Surrogate-model predictions for real and hypothetical materials (not simulated directly):

Formula, Theory, Remark, Effective work function of the metal on the dielectric [eV]
crystalline Sc on amorphous Al2O3, ML-r²SCAN, a learned potential made the glass; this method failed a lab check, 3.4
crystalline ZrC/Al2O3 gate stack, ML-r²SCAN, a learned potential made the glass; this method failed a lab check, 4.3
crystalline WNiN2/Al2O3 gate stack, ML-r²SCAN, a learned potential made the glass; this method failed a lab check, 4.5
Mn3Co/HfSiO4 gate stack, ML-r²SCAN, a learned potential made the glass; this method failed a lab check, 4.4
largely disordered PdTi/Al2O3 gate stack, ML-r²SCAN, a learned potential made the glass; this method failed a lab check, 3.9
AgTi/HfO2 gate stack, ML-r²SCAN, a learned potential made the glass; this method failed a lab check, 3.6
Rh3Re/SiO2 gate stack, ML-r²SCAN, a learned potential made the glass; this method failed a lab check, 4.5
crystalline Ta3NbHf4/ZrO2 gate stack, ML-r²SCAN, a learned potential made the glass; this method failed a lab check, 3.7
crystalline Hf3TiC4 on amorphous HfO2, ML-r²SCAN, a learned potential made the glass; this method failed a lab check, 4.7
Sn3Ta/HfSiO4 gate stack, ML-r²SCAN, a learned potential made the glass; this method failed a lab check, 4.5
crystalline Hf3PtC4/Al2O3 gate stack, ML-r²SCAN, a learned potential made the glass; this method failed a lab check, 4.3
crystalline Nb3AlN4/HfO2 gate stack, ML-r²SCAN, a learned potential made the glass; this method failed a lab check, 4.0
crystalline ReW/Al2O3 gate stack, ML-r²SCAN, a learned potential made the glass; this method failed a lab check, 4.6
crystalline ReW on amorphous HfSiO4 with 7 O/nm² between them, ML-r²SCAN, a learned potential made the glass; this method failed a lab check, 5.2
"crystalline Zr3WN4/ZrO2 gate stack, interfacial oxygen 7 nm⁻²", ML-r²SCAN, a learned potential made the glass; this method failed a lab check, 4.3
RhNi/ZrO2 gate stack, ML-r²SCAN, a learned potential made the glass; this method failed a lab check, 4.6
Mo3Pt/SiO2 gate stack, ML-r²SCAN, a learned potential made the glass; this method failed a lab check, 4.3
"crystalline Ti3TaN4/HfSiO4 gate stack, interfacial oxygen 2 nm⁻²", ML-r²SCAN, a learned potential made the glass; this method failed a lab check, 4.6
"crystalline NbAlC2/Al2O3 gate stack, interfacial oxygen 4.5 nm⁻²", ML-r²SCAN, a learned potential made the glass; this method failed a lab check, 4.0
LaRh/HfSiO4 gate stack, ML-r²SCAN, a learned potential made the glass; this method failed a lab check, 3.7
Pb3Ru/HfO2 gate stack, ML-r²SCAN, a learned potential made the glass; this method failed a lab check, 4.1
crystalline Au3Ag on amorphous Al2O3, ML-r²SCAN, a learned potential made the glass; this method failed a lab check, 5.0
largely disordered LuNb on amorphous Al2O3, ML-r²SCAN, a learned potential made the glass; this method failed a lab check, 3.4
Hf3Ca/ZrO2 gate stack, ML-r²SCAN, a learned potential made the glass; this method failed a lab check, 3.6
Sb/HfSiO4 gate stack, ML-r²SCAN, a learned potential made the glass; this method failed a lab check, 4.6
TaSc on amorphous Al2O3, ML-r²SCAN, a learned potential made the glass; this method failed a lab check, 3.5
crystalline FeW on amorphous ZrO2, ML-r²SCAN, a learned potential made the glass; this method failed a lab check, 4.0
crystalline RuW/SiO2 gate stack, ML-r²SCAN, a learned potential made the glass; this method failed a lab check, 4.4
Tl3In on amorphous Al2O3, ML-r²SCAN, a learned potential made the glass; this method failed a lab check, 3.8
RuSn/Al2O3 gate stack, ML-r²SCAN, a learned potential made the glass; this method failed a lab check, 4.4
MnNb/HfO2 gate stack, ML-r²SCAN, a learned potential made the glass; this method failed a lab check, 3.8
"crystalline HfBaN2/Al2O3 gate stack, interfacial oxygen 2 nm⁻²", ML-r²SCAN, a learned potential made the glass; this method failed a lab check, 3.7